Estimated by a model fitted to DFT

According to ML-estimated r2SCAN+rVV10, Sr (001) in contact with LiGaO₂ (010) (remark: this method failed a lab check: a work of adhesion's change between two substrates) has a work of separation (WoS) of 1.59 J/m2. According to ML-estimated r2SCAN+rVV10, a LaZn (110)/Ge₂ON₂ (010) junction (remark: this method failed a lab check: work of separation) has a work of interfacial separation of 3.5 J/m2. According to ML-estimated r2SCAN+rVV10, a Mo (100)/Rh (110) junction has a work of interfacial separation of 5.27 J/m2. According to ML-estimated r2SCAN+rVV10, a TaNi₂ (110)/Ti₃SiC₂ (0001) junction has a work of interfacial separation of 4.61 J/m2. According to ML-estimated r2SCAN+rVV10, a Hf₅Si₃ (101̄0)/Cu₂SiSe₃ (010) junction (remark: this method failed a lab check: work of separation) has a work of interfacial separation of 2.87 J/m2. At the ML-estimated r2SCAN+rVV10 level, a TiGe₂ (111)/GeSe (100) junction (remark: this method failed a lab check: work of separation) shows a work of interfacial separation of 0.48 J/m2. At the ML-estimated r2SCAN+rVV10 level, Cd (0001) in contact with MgCO₃ (101̄4) (remark: this method failed a lab check: a work of adhesion's change between two substrates) shows a work of separation (WoS) of 0.36 J/m2. At the ML-estimated r2SCAN+rVV10 level, a MgCl₂ (0001)/CaAgAs (0001) junction shows a work of interfacial separation of 0.27 J/m2.